Machine-learning estimates, not calculations

compound; space group; system; method; result
4H-SiC; P63mc; one Sc atom in place of a host Si atom directly beside the Cl-on-C substitution; ML-predicted HSE06; charge-neutral pair binding energy 3.44 eV
monoclinic HfO2; -; In on Hf's site next to Y on Hf's site; ML-estimated HSE06; energy lowering upon pairing, In_Hf(+1) + Y_Hf(0) → In_Hf–Y_Hf(+1) 0.99 eV
wurtzite GaN; -; Li at a Ga site paired with interstitial Ga; surrogate HSE06; binding energy associated with Li_Ga(-2) + Ga_i(+3) → Li_Ga–Ga_i(+1) 5.58 eV
diamond cubic Si; Fd-3m; one W atom in place of a host Si atom next to P occupying one Si site; estimated HSE06; binding energy for all-neutral constituents 0.7 eV
sinoite (Si2N2O); -; nearest-neighbour configuration of one As atom in place of a host O atom and B at a site normally held by Si; estimated HSE06; complex binding energy, As_O(+1) + B_Si(0) → As_O–B_Si(+1) 2.91 eV
hafnon (HfSiO4); -; Sc_Hf-Ti_Hf pair; estimated HSE06; binding energy (positive if they attract) (Sc_Hf(0) + Ti_Hf(0) → Sc_Hf–Ti_Hf(0)) 0.09 eV